These calculated values have been blurred a little, so none is exact

With approximate HSE06, we obtain for a complex of substitutional Sc on the Zr site and a single Cl atom replacing O at nearest-neighbour separation in m-ZrO2 a pair binding energy (Cl_O(0) + Sc_Zr(-1) → Cl_O–Sc_Zr(-1)) of 0.66 eV.
With approximate HSE06, we obtain for a copper interstitial beside a Ca_Hf substitution in monoclinic HfO2 (space group P21/c) (remark: the host may rearrange around Ca_Hf(0)) a binding energy for Ca_Hf(0) + Cu_i(+2) → Ca_Hf–Cu_i(+2) of 0.44 eV.
Calculations on a complex of an In atom occupying a Si site and an extra, interstitial Co atom in diamond cubic Si (space group Fd-3m) with approximate HSE06 yield a binding energy with the Fermi level at mid-gap of 0.82 eV.
Calculations on substitutional B on the Si site and substitutional Al on the Si site on neighbouring sites in 4H-SiC with approximate HSE06 yield a binding energy (positive if they attract) (Al_Si(-1) + B_Si(0) → Al_Si–B_Si(-1)) of 0.94 eV.
With approximate HSE06, we obtain for a nearest-neighbor pair of a Ga vacancy and O replacing an As atom in zinc-blende GaAs (remark: v_Ga can rearrange into a lower defect) a E_B (neutral) of 2.28 eV.
With approximate HSE06, we obtain for tantalum in place of one hafnium atom beside aluminum at a hafnium site in HfZrO4 (space group Pc) (an ordered alloy) (remark: the host may rearrange around Al_Hf–Ta_Hf(+2); the host may rearrange around Al_Hf(+1)) a binding energy (attraction positive) for Al_Hf(+1) + Ta_Hf(+1) → Al_Hf–Ta_Hf(+2) of 0.04 eV.
With approximate HSE06, we obtain for Zr at a site normally held by In as a nearest neighbour of Zr on the In sublattice in bixbyite In2O3 an equilibrium binding energy at the conduction band's bottom of -0.59 eV.
Calculations on a Ca_Ga substitution paired with an oxygen vacancy in β-Ga2O3 with approximate HSE06 yield a binding energy (positive if they attract) (Ca_Ga(+1) + v_O(+2) → Ca_Ga–v_O(+3)) of 0.49 eV.